Predictions of a model fitted to DFT for real and hypothetical materials:

Calculations on BaCuAs (space group P63/mmc) with ML-PBEsol yield an electrical resistivity at 300 K of 64 μΩ cm.
Calculations on Al(001) in contact with BaF2(110) (fluorite type) with ML-r2SCAN+rVV10 (remark: this method failed a lab check) yield a reversible work per unit area to separate the interface into two free surfaces of 0.45 J/m2.
Calculations on a (133) slab of NaSrZn2GaSi (space group Fmmm) with ML-r2SCAN+rVV10 yield a work function Φ of 3.50 eV.
With ML-HSE06, we obtain for the Al_Mg defect in MgGeO3 (space group Cmcm) (remark: further charges may be stable) a charge-state transition level (0/+) referenced to the VBM of 4.79 eV.